Surrogate-model predictions

At the ML-predicted r2SCAN+rVV10 level, C15 ZrW2(110) on top of sulvanite-type Cu3VSe4(110) (remark: this method failed a lab check: work of separation) shows a work of separation of 2.96 J/m².
According to ML-predicted r2SCAN+rVV10, cubic LaNi2(111) on top of trigonal ZrTe2(0001) has a work of separation of 1.44 J/m².
At the ML-predicted r2SCAN+rVV10 level, P-1 HfZrO4(001) [baddeleyite (001)] on P63/m Si3N4(10-10) shows a work of separation of 2.76 J/m².
According to ML-predicted r2SCAN+rVV10, P21/c MoO2(100) on P4/mmm MnGa(001) has a work of separation of 2.51 J/m².